Learned estimates of DFT results for possibly hypothetical materials:

Compound; Symmetry; Theory; Total (electronic + ionic) dielectric constant
Ca₂Sb₂O₅; P2₁/m; ML-DFT (r2SCAN); 10